ML-r²SCAN+rVV10 gives Sc$_4$SnAsTe$_2$(2 0 3) surface (P2/m, #10) an electron work function of 3.8 eV. ML-DFT (r2SCAN) gives the (11-21) surface of Y6In2Ga (P-62m) an electron work function of 3.4 eV. ML-DFT (r2SCAN) gives SrAu(1 1 5) surface (P4/mmm, #123) an electron work function of 2.6 eV. ML-DFT (r2SCAN) gives the (103) surface of Y2InRuRh (P4/mmm) an electron work function of 3.5 eV. ML-DFT (r2SCAN) predicts that Zr$_2$CoNiP$_2$(1 1 2) surface (Pmmm, #47) has an electron work function of 4.0 eV. ML-DFT (r2SCAN) predicts that the (100) surface of Bi6FeRh (P4/mmm) has an electron work function of 4.1 eV. ML-DFT (r2SCAN) gives Ca$_3$PdNi$_2$(1 3 0) surface (C2/c, #15) an electron work function of 2.9 eV. ML-DFT (r2SCAN) predicts that Sn$_2$Ge(3 1 2) surface (C2/m, #12) has an electron work function of 4.5 eV.